crystalline NbWC2 on top of a-Al2O3 was studied in ML-r²SCAN (remark: a learned potential made the glass; this method failed a lab check), where its effective work function equals 4.07 eV. Ni(H2PO4)2·2H2O (P2_1/c) was studied in ML-HSE, where its electronic permittivity equals 2.45. Ti2Se (P2_1/m) was studied in ML-r²SCAN, where its plasma frequency equals 1.73 eV. crystalline Al3Be on top of a-HfO2, with 4.5 interfacial O atoms per nm² was studied in ML-r²SCAN (remark: a learned potential made the glass), where its unrelaxed work of separation equals 3.21 J/m². Within ML-r2SCAN+rVV10, amorphous Si91Hf9 oxide (remark: a learned potential made the glass) is found to have a density of 2.71 g/cm³. Within ML-r²SCAN, the (21-31) surface of BaAg2Au3 (P6/mmm) is found to have a work function of 3.59 eV. Within ML-r2SCAN+rVV10, AlMgON (02-21) (R3m) is found to have an ionization energy of 4.50 eV. a-HfO2-Ta2O5 (molar ratio 85.7:14.3) was studied in ML-r²SCAN (remark: a learned potential made the glass), where its static dielectric constant equals 19.2. the erbium dihydride/gallium nitride (000-1) contact was studied in ML-r2SCAN with HSE06 band edges (remark: this method failed a lab check; 4f levels left out), where its electron barrier equals 0.31 eV. Within ML-r²SCAN, AgLaCaSeO2 (011) (Pnma) is found to have a surface energy of 0.72 J/m2. Y(0001) on CaWO4(112) (scheelite structure) was studied in ML-r2SCAN+rVV10 (remark: this method failed a lab check), where its work of separation equals 2.16 J/m². The point defect Ga(Cd) in wurtzite-derived CdGeN2 was studied in ML-r2SCAN with HSE06 band edges (remark: further charges may be stable), where its transition level above valence band (+1/0) equals 2.23 eV. AgTi2HfN (P4/mmm) was studied in ML-HSE, where its predicted band gap equals 0.00 eV. Within ML-r²SCAN, Fe8Mn4Ho (I4/mmm) (remark: 4f levels left out) is found to have a predicted band gap of 0.00 eV. K5RbSi12O27 (P321) was studied in ML-r2SCAN+rVV10, where its shear modulus equals 49 GPa. a-Si0.55Y0.29Sc0.16O1.23N0.37 was studied in an ML model of a learned potential, where its density equals 3.62 g/cm³. Within an ML model of the study of adsorption in HSE06+D4 (starting from r2SCAN+rVV10's structures), NbAsO4 (010) (Pnna) is found to have an adsorption energy of S by HSE06+D4 of 1.15 eV. a-S57As32Se11 was studied in ML-r2SCAN+D3 (remark: a learned potential made the glass), where its formation energy equals -0.02 eV/atom. V3BaO7 (Pnma) was studied in ML-r²SCAN, where its energy of formation equals -2.83 eV/atom. Within ML-r²SCAN, La2NaSb3O11 (Pn-3) is found to have a hole mass of 6.9 m_e. the junction between barium titanate and Na0.5K0.5NbO3 grown on PbHfO3(001) was studied in an ML model of a dielectric-dependent hybrid + spin-orbit coupling (remark: this method failed a lab check), where its electron barrier from the first layer into the second equals -0.34 eV. Within ML-r2SCAN+rVV10, two-layer VIn2Te4 (remark: this method failed a lab check) is found to have a work of separation of 0.262 J/m². Within ML-r²SCAN, Ag2MnO6P (021) (C2/m) (from the bulk band edges) is found to have an ionization energy of 6.38 eV. Li on Zn's site in Zn3BeSe4 (P-43m) was studied in an ML model of the study of a defect (r2SCAN, against HSE06's band edges) (remark: further charges may be stable), where its defect's formation energy in mid-gap, under the growth that favours it equals -0.27 eV.